# Estimates from a network trained on simulations for possibly hypothetical materials (not calculations)

Within ML-r2SCAN+rVV10, a film of Fe(110) on Sr-terminated orthorhombic perovskite-type SrHfO3(101) (remark: this method failed a lab check) is found to have a work of separation of 1.3 J/m².
ScC2Co in Cmcm was studied in ML-r2SCAN, where its resistivity at 300 K equals 29 μΩ cm.